Machine-learning estimates, not calculations

{"compound": "Si", "system": "pair made of a Fe interstitial defect and a Na interstitial defect", "method": "surrogate HSE06", "remark": "shallow levels aren't counted", "transition level above valence band (+2/+1) [eV]": 0.33}
{"compound": "θ-Al2O3", "system": "pair made of a N-on-O substitution and a Cu interstitial defect", "method": "ML-predicted HSE06", "binding energy (positive if they attract) (N_O(0) + Cu_i(+2) → N_O–Cu_i(+2)) [eV]": 0.84}
{"compound": "α-SnO", "system": "pair made of a Ba-on-Sn substitution and a N-on-O substitution", "method": "ML-HSE06", "binding energy (positive if they attract) (between neutral defects) [eV]": 0.16}
{"compound": "NiSi2", "space_group": "Fm-3m", "system": "F migration by the interstitial mechanism, fluorite-type", "method": "surrogate r2SCAN", "migration barrier [eV]": 0.7}
{"compound": "BN", "space_group": "F-43m", "system": "Be on B's site next to Ti on B's site", "method": "ML-estimated HSE06", "binding energy (positive if they attract) (between neutral defects) [eV]": 4.7}
{"compound": "AlAs", "system": "N interstitial migration, q=+1", "method": "ML-HSE06", "migration barrier [eV]": 1.63}
{"compound": "anatase TiO2", "space_group": "I41/amd", "system": "Al on Ti's site next to interstitial Cu", "method": "ML-HSE06", "binding energy (positive if they attract) (Al_Ti(-1) + Cu_i(+1) → Al_Ti–Cu_i(0)) [eV]": 0.35}
{"compound": "2H-MoS2", "space_group": "P63/mmc", "system": "F on S's site next to Si on Mo's site", "method": "ML-estimated HSE06", "binding energy (positive if they attract) (F_S(0) + Si_Mo(-2) → F_S–Si_Mo(-2)) [eV]": 0.79}
{"compound": "4H-SiC", "space_group": "P63mc", "system": "pair made of a Mg-on-Si substitution and a Se-on-Si substitution", "method": "ML-predicted HSE06", "binding energy (positive if they attract) (Mg_Si(-2) + Se_Si(+1) → Mg_Si–Se_Si(-1)) [eV]": 1.21}
{"compound": "wurtzite GaN", "space_group": "P63mc", "system": "Li on Ga's site next to Sn on Ga's site", "method": "ML-predicted HSE06", "remark": "shallow levels aren't counted", "transition level above valence band (+1/0) [eV]": 0.22}
{"compound": "monoclinic HfO2", "space_group": "P21/c", "system": "pair made of a C-on-Hf substitution and a S-on-O substitution", "method": "ML-estimated HSE06", "binding energy (positive if they attract) (C_Hf(-4) + S_O(0) → C_Hf–S_O(-4)) [eV]": 2.23}
{"compound": "m-ZrO2", "system": "pair made of a Na-on-Zr substitution and an Y-on-Zr substitution", "method": "surrogate HSE06", "remark": "shallow levels aren't counted", "transition level below conduction band (0/-1) [eV]": 4.41}
{"compound": "β-Si3N4", "space_group": "P63/m", "system": "pair made of a Ga-on-N substitution and a Sn-on-Si substitution", "method": "estimated HSE06", "binding energy (positive if they attract) (Ga_N(0) + Sn_Si(-2) → Ga_N–Sn_Si(-2)) [eV]": 1.45}
{"compound": "zircon-type HfSiO4", "system": "pair made of a Sc-on-Hf substitution and a Na interstitial defect", "method": "estimated HSE06", "binding energy (positive if they attract) (Fermi level at the conduction band's bottom) [eV]": -0.23}
{"compound": "AlN", "system": "Mn interstitial migration, q=+2", "method": "surrogate r2SCAN", "migration barrier [eV]": 2.08}
{"compound": "rutile GeO2", "space_group": "P42/mnm", "system": "pair made of a Hf-on-Ge substitution and a Sr-on-Ge substitution", "method": "ML-predicted HSE06", "binding energy (positive if they attract) (between neutral defects) [eV]": 0.39}